Estimates for ideal, clean interfaces

Task: estimate the ML-estimated r²SCAN+rVV10 result for cubic TiC(100) on a body-centered cubic K(110) substrate.
Answer: work of separation 0.8 J/m²

Task: estimate the ML-estimated r²SCAN+rVV10 result for P63/mmc MnSb(10-10) on Cmcm AgCuS(010) (remark: this method failed a lab check: work of separation).
Answer: work of separation 1 J/m²

Task: estimate the ML-estimated r²SCAN+rVV10 result for hexagonal LaCu2(10-11) on a cubic HfW2(100) substrate.
Answer: work of separation 3.5 J/m²

Task: estimate the ML-estimated r²SCAN+rVV10 result for cubic CoSi2(110) on a L12 ThRh3(100) substrate.
Answer: work of separation 4.8 J/m²

Task: estimate the ML-estimated r²SCAN+rVV10 result for Cu(111) on WB(112) (α-MoB structure) (remark: this method has passed no lab check, and failed one on pairs that react).
Answer: work of separation 3.4 J/m²

Q: What does ML-estimated r²SCAN+rVV10 give for Pm-3m AuZn(111) on Fd-3m SrPd2(100)?
A: The work of separation is 2.6 J/m².

Task: estimate the ML-estimated r²SCAN+rVV10 result for Pm-3n Nb3Au(110) on Pm-3m PaIr3(110).
Answer: work of separation 6 J/m²

Q: What does ML-estimated r²SCAN+rVV10 give for face-centered cubic Au(111) on an α-Ga(001) substrate?
A: The work of separation is 1.7 J/m².

Q: What does ML-estimated r²SCAN+rVV10 give for bcc Cs(110) on a cubic HfW2(110) substrate?
A: The work of separation is 1 J/m².

Q: What does ML-estimated r²SCAN+rVV10 give for rhombohedral CaPtF6(01-12) on a rhombohedral B6P(0001) substrate?
A: The work of separation is 1.6 J/m².

Task: estimate the ML-estimated r²SCAN+rVV10 result for cubic LaPd3(100) on a cubic TiRu(100) substrate.
Answer: work of separation 5.2 J/m²

Q: What does ML-estimated r²SCAN+rVV10 give for tetragonal SrTiN2(001) on an orthorhombic antiperovskite Ba3GeO(010) substrate?
A: The work of separation is 0.6 J/m².